Surrogate-model predictions

Q: What does surrogate HSE06 give for one Ba atom in place of a host Si atom next to the C_Si substitutional defect in α-quartz SiO2?
A: The binding energy (attraction positive) for Ba_Si(0) + C_Si(0) → Ba_Si–C_Si(0) is 2.09 eV.

Task: estimate the estimated HSE06 result for the nearest-neighbour pair of substitutional Ag on the Al site and one Mg atom in place of a host Al atom in α-Al2O3.
Answer: stabilization energy of the pair in Ag_Al(-2) + Mg_Al(-1) → Ag_Al–Mg_Al(-3) -0.84 eV

Q: What does estimated HSE06 give for Na in place of one Hf atom beside Fe on the Hf site in monoclinic HfO2?
A: The binding energy (attraction positive) for Fe_Hf(-1) + Na_Hf(-1) → Fe_Hf–Na_Hf(-2) is 0.55 eV.

Q: What does ML-estimated HSE06 give for interstitial K beside a P_Si substitution in 4H-SiC in P63mc (remark: shallow levels aren't counted)?
A: The thermodynamic +2/0 level above the valence band is 2.77 eV.

Q: What does estimated r2SCAN give for interstitially diffusing N in the 0 charge state in silicon?
A: The migration barrier is 1.09 eV.